# Surrogate-model predictions for possibly hypothetical materials

a-Si0.75Al0.21Ti0.04O1.9 | ML-HSE06 hybrid DFT (remark: a learned potential made the glass) | predicted gap with tail states 4.9 eV
amorphous Y46Si34Ti20 oxide | ML-HSE06 hybrid DFT (remark: a learned potential made the glass) | predicted gap with tail states 4.7 eV
a-Si0.51La0.28Y0.21O1.76 | ML-r2SCAN meta-GGA (remark: a learned potential made the glass) | predicted gap with tail states 4.6 eV
amorphous yttrium silicon oxynitride (Si/(Y+Si) = 0.46, N/(N+O) = 0.13) | ML-r2SCAN meta-GGA (remark: a learned potential made the glass) | predicted gap with tail states 3.9 eV
a-Ge0.14As0.59Te0.1Se0.17 | ML-HSE06 hybrid DFT (remark: a learned potential made the glass) | predicted gap without tail states 1.6 eV
amorphous Al33La31Si21Sc15 oxide | ML-HSE06 hybrid DFT (remark: a learned potential made the glass) | predicted gap with tail states 5.5 eV
a-Ge0.32As0.07Te0.3S0.31 | ML-r2SCAN+D3 (remark: a learned potential made the glass) | predicted gap without tail states 1.3 eV
a-Si0.7Y0.24Al0.06O1.85 | ML-HSE06 hybrid DFT (remark: a learned potential made the glass) | predicted gap with tail states 5.9 eV
a-Mg0.59Si0.3Ti0.07Al0.04O1.39 | ML-HSE06 hybrid DFT (remark: a learned potential made the glass) | predicted gap with tail states 4.8 eV
amorphous silicon scandium oxynitride (Sc/(Si+Sc) = 0.31, N/(N+O) = 0.35) | ML-r2SCAN meta-GGA (remark: a learned potential made the glass) | predicted gap with tail states 3.1 eV
glassy Al₂O₃/GeO₂/Ta₂O₅-doped MgO (9.4 mol% Al₂O₃, 7.7 mol% GeO₂ and 1.1 mol% Ta₂O₅) | ML-r2SCAN meta-GGA (remark: a learned potential made the glass) | predicted gap with tail states 3.5 eV
amorphous silicon titanium oxynitride (Ti/(Si+Ti) = 0.39, N/(N+O) = 0.11) | ML-r2SCAN meta-GGA (remark: a learned potential made the glass) | predicted gap with tail states 2.4 eV
amorphous As76Sc18Ti6 oxide | ML-HSE06 hybrid DFT (remark: a learned potential made the glass) | predicted gap with tail states 4.6 eV
amorphous Si80Sc20 oxynitride with 39% N | ML-HSE06 hybrid DFT (remark: a learned potential made the glass) | predicted gap with tail states 4.2 eV
amorphous Sc67La19Al14 oxide | ML-r2SCAN meta-GGA (remark: a learned potential made the glass) | predicted gap with tail states 4.0 eV
a-Al0.49La0.32Si0.19O1.59 | ML-HSE06 hybrid DFT (remark: a learned potential made the glass) | predicted gap with tail states 5.4 eV
amorphous As oxynitride with 40% N | ML-HSE06 hybrid DFT (remark: a learned potential made the glass) | predicted gap with tail states 3.1 eV
a-Si0.07As0.04Sb0.04Te0.41S0.44 | ML-r2SCAN+D3 (remark: a learned potential made the glass) | predicted gap without tail states 1.3 eV
a-Ge0.38Sb0.16Se0.46 | ML-r2SCAN+D3 (remark: a learned potential made the glass) | predicted gap without tail states 1.3 eV
amorphous Ge35Sb5Te60 | ML-r2SCAN+D3 (remark: a learned potential made the glass) | predicted gap without tail states 0.9 eV
amorphous Al46Mg43Sc11 oxide | ML-r2SCAN meta-GGA (remark: a learned potential made the glass) | predicted gap with tail states 3.8 eV
a-Al0.27Pd0.22Sb0.04Te0.37S0.1 | ML-HSE06 hybrid DFT (remark: a learned potential made the glass) | predicted gap without tail states 2.1 eV
a-Ge0.06Si0.16As0.29Se0.49 | ML-HSE06 hybrid DFT (remark: a learned potential made the glass) | predicted gap without tail states 2.3 eV
a-Al0.41Si0.33Sr0.26O1.53 | ML-HSE06 hybrid DFT (remark: a learned potential made the glass) | predicted gap with tail states 5.3 eV
amorphous germanium titanium yttrium oxynitride (Ti/(Ge+Ti+Y) = 0.36, Y/(Ge+Ti+Y) = 0.05, N/(N+O) = 0.33) | ML-HSE06 hybrid DFT (remark: a learned potential made the glass) | predicted gap with tail states 3.2 eV
a-Ge0.17Si0.1Sb0.73 | ML-HSE06 hybrid DFT (remark: a learned potential made the glass) | predicted gap without tail states 1.3 eV
amorphous As12Sb4S84 | ML-HSE06 hybrid DFT (remark: a learned potential made the glass) | predicted gap without tail states 2.8 eV
a-Ge0.24Sb0.16Se0.6 | ML-HSE06 hybrid DFT (remark: a learned potential made the glass) | predicted gap without tail states 2.1 eV
a-Sr0.46Al0.19Ga0.19Ta0.16O1.43 | ML-HSE06 hybrid DFT (remark: a learned potential made the glass) | predicted gap with tail states 4.8 eV
a-Si0.89Sr0.11O1.89 | ML-r2SCAN meta-GGA (remark: a learned potential made the glass) | predicted gap with tail states 4.5 eV
amorphous silicon strontium oxynitride (Sr/(Si+Sr) = 0.09, N/(N+O) = 0.24) | ML-HSE06 hybrid DFT (remark: a learned potential made the glass) | predicted gap with tail states 4.5 eV
a-Si0.36La0.35Y0.2Ta0.09O1.77 | ML-r2SCAN meta-GGA (remark: a learned potential made the glass) | predicted gap with tail states 4.4 eV